Throughout this document, values are a machine-learned model's estimates of what the named functional would produce, not calculations or measurements. Some random noise has been added.

[ML-estimated r2SCAN+rVV10] The impurity-modified work of separation for baddeleyite-type HfO2(111) coated with NiAl(110), with 8.9 atoms/nm² of Cl at the boundary (remark: this method failed a lab check: a work of adhesion's change between two substrates) is about 0.5 J/m2.
The entry for Ta(110) on HfO2(001) (baddeleyite structure) with 8.8 atoms of Cl per square nanometre where the two meet (remark: not checked against measurements) records the ML-estimated r2SCAN relaxed work of separation (impurity left on the energetically preferred surface) as about 0.2 J/m².
The ML-estimated HSE06 prediction for the association energy (energy released on pairing, with all species neutral) of a single Pt atom replacing Hf with C occupying one Hf site as its nearest neighbour in HfZrO4 is about 0.29 eV.
When one N atom in place of a host Si atom sitting between the NbGe2 (CrSi2 type) film and the Si(001) surface (remark: an idealized interface) is treated with ML-estimated r2SCAN, the segregation energy (best interface site versus semiconductor bulk, negative values favour pile-up) is -2.3 eV.
ML-estimated r2SCAN puts the bulk-to-interface transfer energy (dopant energy at the best interface site minus that in the semiconductor) for the Mg-on-Ge substitution at the buried interface of Zr2Si-covered Ge(001) (remark: an idealized interface) at -1.7 eV.
For a cluster of two Al substituted next to a vacancy in germanium with one C atom in an interstitial position attached, the ML-estimated HSE06 attachment energy (one extra neutral interstitial joining a neutral cluster, positive if bound) is 5.76 eV.
The ML-estimated r2SCAN+rVV10 prediction for the relaxed adhesion energy (work per area to split the interface, minimized over which surface keeps the impurity) of the Pt3Sn(111)/thortveitite-type Y2Si2O7(110) stack with S impurities at 5.0e14 cm⁻² between the layers (remark: this method failed a lab check: a work of adhesion's change between two substrates) is 0.7 J/m2.
ML-estimated HSE06 puts the pair binding strength (energy by which the neutral pair lies below its separate neutral constituents) for La on a host lattice site in the first coordination shell of a substitutional vanadium atom in germanium at 2.6 eV.
The short answer is that the ML-estimated r2SCAN work of separation (relaxed separated slabs minus the joined interface, per unit area, with the impurity on its preferred side) for the Au(001)/monoclinic tungsten trioxide-type WO3(001) stack with a sheet density of 1.3e15 Cr atoms per cm² between the layers (remark: not checked against measurements) is about 1.5 J/m².
